# Surrogate-model predictions for possibly hypothetical materials (not calculations)

When amorphous SiO$_2$/HfO$_2$ with a mixed-oxide dipole layer (75% Eu, 25% In) is calculated with ML-r2SCAN (remark: a learned potential made the glass; this method failed a lab check; the HfO2 is largely crystalline), the ΔVt is -0.361 V. When amorphous SiO$_2$/HfO$_2$ with a mixed-oxide dipole layer (50% La, 50% Sn) is calculated with ML-r2SCAN (remark: a learned potential made the glass; this method failed a lab check; the HfO2 is largely crystalline), the ΔVt is -0.366 V. We ran ML-r2SCAN on amorphous SiO2/HfO2 with an oxide layer of 75% Be and 25% Ga (remark: a learned potential made the glass; this method failed a lab check; the HfO2 is largely crystalline) and found that its ΔVt is 0.136 V. When amorphous SiO$_2$/HfO$_2$ with a mixed-oxide dipole layer (50% Mg, 50% W) is calculated with ML-r2SCAN (remark: a learned potential made the glass; this method failed a lab check; the HfO2 is largely crystalline), the ΔVt is -0.200 V. When amorphous SiO2/HfO2 with an oxide layer of 75% Ag and 25% Lu is calculated with ML-r2SCAN (remark: a learned potential made the glass; this method failed a lab check; the HfO2 is largely crystalline), the ΔVt is -0.870 V. When amorphous SiO2/HfO2 with an oxide layer of 75% Gd and 25% U is calculated with ML-r2SCAN (remark: a learned potential made the glass; this method failed a lab check; the HfO2 is largely crystalline), the ΔVt is -0.306 V. We ran ML-r2SCAN on amorphous SiO2/HfO2 with an oxide layer of 75% Cs and 25% Nb (remark: a learned potential made the glass; this method failed a lab check; the HfO2 is largely crystalline) and found that its ΔVt is -1.732 V. We ran ML-r2SCAN on amorphous SiO2/HfO2 with an oxide layer of 50% Tc and 50% Sc (remark: a learned potential made the glass; this method failed a lab check; the HfO2 is largely crystalline) and found that its ΔVt is -0.208 V.